ML-r2SCAN predicts that Zr24NiN33 (Pnnm) has a DOS at E$_{F}$ of 0.103 per eV per atom.

ML-r²SCAN, against HSE06's band edges gives C on O's site in Zn2Ti3O8 (P4332) a depth of the defect's deepest level from the nearer band edge of 1.62 eV.